Estimated by a model fitted to DFT

[ML-predicted r2SCAN+rVV10] W-terminated WC(0001) (tungsten carbide type) with a V(110) overlayer (remark: this method has passed no lab check, and failed one on pairs that react): work of interfacial separation per unit area = 6.08 J m⁻²
[ML-predicted r2SCAN+rVV10] Pm-3m NbIr3(111) on Fm-3m Al(111): interface separation energy = 5.14 J m⁻²
[ML-predicted r2SCAN+rVV10] Cu(100)/Ir₃Si(001) interface: interface separation energy = 4.75 J m⁻²
[ML-predicted r2SCAN+rVV10] NiSi₂(110) (fluorite type) with a Ta(110) overlayer (remark: this method has passed no lab check, and failed one on pairs that react): work of interfacial separation per unit area = 4.09 J m⁻²
[ML-predicted r2SCAN+rVV10] Ta₅N₆(0001)/ZnGeO₃(0001) interface (remark: this method failed a lab check: work of separation): interface separation energy = 3.38 J m⁻²
[ML-predicted r2SCAN+rVV10] CaIn₂P₂(0001)/Ag₃PS₄(100) interface: interface separation energy = 1.26 J m⁻²
[ML-predicted r2SCAN+rVV10] TiO2-terminated SrTiO₃(001) (cubic perovskite type) with a Li(110) overlayer (remark: this method failed a lab check: a work of adhesion's change between two substrates): work of interfacial separation per unit area = 2 J m⁻²
[ML-predicted r2SCAN+rVV10] P6/mmm La10Si8O3(10-10) on Fm-3m Pd(111): interface separation energy = 3.78 J m⁻²
[ML-predicted r2SCAN+rVV10] Hf₃AlN(010)/SrPd₂(110) interface: interface separation energy = 3.83 J m⁻²
[ML-predicted r2SCAN+rVV10] WO₂(100) (tugarinovite type) with a CuZn(110) overlayer (remark: this method has passed no lab check, and failed one on pairs that react): work of interfacial separation per unit area = 1.39 J m⁻²
[ML-predicted r2SCAN+rVV10] InTaO₄(110)/MgSiN₂(010) interface: interface separation energy = 2.29 J m⁻²
[ML-predicted r2SCAN+rVV10] P4/mmm TiAl(110) on P63/mmc Ti(10-11): interface separation energy = 3.93 J m⁻²
[ML-predicted r2SCAN+rVV10] LiBr(110)/Pb₃O₄(100) interface: interface separation energy = 0.57 J m⁻²
[ML-predicted r2SCAN+rVV10] ZrIr₃(100)/YZn(100) interface: interface separation energy = 4.76 J m⁻²
[ML-predicted r2SCAN+rVV10] LaPd₃(100)/Ni(110) interface: interface separation energy = 3.44 J m⁻²
[ML-predicted r2SCAN+rVV10] AuSn₄(010)/WP₂(010) interface: interface separation energy = 0.9 J m⁻²
[ML-predicted r2SCAN+rVV10] Cu(100)/LaNi₂(100) interface: interface separation energy = 3.29 J m⁻²
[ML-predicted r2SCAN+rVV10] TiSe(101̄0)/PtO₂(010) interface (remark: this method failed a lab check: work of separation): interface separation energy = 3.34 J m⁻²
[ML-predicted r2SCAN+rVV10] TbHg(111)/SrCO₃(001) interface (remark: this method failed a lab check: work of separation): interface separation energy = 1.25 J m⁻²
[ML-predicted r2SCAN+rVV10] HfC(100)/MoSe₂(0001) interface (remark: this method failed a lab check: work of separation): interface separation energy = 0.5 J m⁻²
[ML-predicted r2SCAN+rVV10] VSi₂(112̄1) (C40 type) with a Pt(001) overlayer (remark: this method has passed no lab check, and failed one on pairs that react): work of interfacial separation per unit area = 4.82 J m⁻²
[ML-predicted r2SCAN+rVV10] Ti₉Se₂(010)/BaS₃(001) interface (remark: this method failed a lab check: work of separation): interface separation energy = 2.49 J m⁻²
[ML-predicted r2SCAN+rVV10] Li(110) on RuSi(110) (caesium chloride structure) (remark: this method has passed no lab check, and failed one on pairs that react): work of interfacial separation per unit area = 2.11 J m⁻²
[ML-predicted r2SCAN+rVV10] Sr-terminated SrZrO₃(101) (orthorhombic perovskite type) with an Au(111) overlayer (remark: this method failed a lab check: a work of adhesion's change between two substrates): work of interfacial separation per unit area = 0.85 J m⁻²
[ML-predicted r2SCAN+rVV10] NiAs(101̄1)/GaAs(100) interface (remark: this method failed a lab check: work of separation): interface separation energy = 1.76 J m⁻²
[ML-predicted r2SCAN+rVV10] HoMg(100)/PtGe(001) interface: interface separation energy = 3.38 J m⁻²
[ML-predicted r2SCAN+rVV10] ZnO(101̄0)/HfO₂(001) [Pbca] interface: interface separation energy = 1.56 J m⁻²
[ML-predicted r2SCAN+rVV10] P63/mmc Cd(10-10) on F-43m CdTe(110) (remark: this method failed a lab check: work of separation): interface separation energy = 0.52 J m⁻²
[ML-predicted r2SCAN+rVV10] Ra(100)/ScB₁₂(100) interface: interface separation energy = 2.13 J m⁻²
[ML-predicted r2SCAN+rVV10] InTaO₄(111̄)/NaTlO₂(101̄4) interface: interface separation energy = 1.11 J m⁻²
[ML-predicted r2SCAN+rVV10] Ti₉Se₂(010)/Rb₂PtCl₆(110) interface (remark: this method failed a lab check: work of separation): interface separation energy = 1.31 J m⁻²
[ML-predicted r2SCAN+rVV10] Fm-3m Rh(100) on F-43m TbNiSb(110) (remark: this method failed a lab check: work of separation): interface separation energy = 3.63 J m⁻²